Estimated by a model fitted to DFT

{"compound": "SmRh(111)/Y2C(0001) interface", "method": "ML-r2SCAN+rVV10", "ideal work of separation [J m⁻²]": 2.74}
{"compound": "Rh(111) on Nb-ended Nb2AlC(0001) (211 MAX structure)", "method": "ML-r2SCAN+rVV10", "remark": "this method has passed no lab check, and failed one on pairs that react", "ideal work of separation [J m⁻²]": 6.07}
{"compound": "film of Rh(001) on Mo2C(101)", "method": "ML-r2SCAN+rVV10", "remark": "this method has passed no lab check, and failed one on pairs that react", "ideal work of separation [J m⁻²]": 4.82}
{"compound": "Pd4S(110)/CaP(10-10) interface", "method": "ML-r2SCAN+rVV10", "remark": "this method failed a lab check: work of separation", "ideal work of separation [J m⁻²]": 2.77}